Please note that all values here are machine-learned estimates of the indicated method's results, not actual calculations or measurements. Some random noise has been added.

ML-predicted HSE06 predicts the pair binding energy (neutral charge states, negative if unbound) for the Ba-on-Si substitution and a vacant O site on neighbouring sites in α-quartz SiO2 to be 7.8 eV.
The ML-predicted r2SCAN value of the interface segregation energy for an interface between Pt7Cu (relaxed from COD 9017665) and Si(110) containing a substitutional Bi atom (remark: an idealized interface) is about -0.89 eV.
ML-predicted HSE06 | a single Li atom replacing Si immediately neighbouring substitutional Bi on the C site in 4H-SiC | complex binding energy (sum of the two neutral formation energies minus that of the neutral pair) | 6.00 eV
Within ML-predicted HSE06, the neutral-pair binding energy (positive when the pair is more stable than its separate neutral parts) for a single Pt atom replacing Si adjacent to Na at a site normally held by Ge in SiGe, ordered as zinc blende (the real alloy is random) comes to 1.71 eV.
Density functional theory with ML-predicted r2SCAN puts the relaxed work of separation (impurity left on the energetically preferred surface) for a film of Cu(111) on MnP-type NiGe(111) with 3.7 atoms/nm² of O at the interface (remark: not checked against measurements) at about 1.6 J/m².
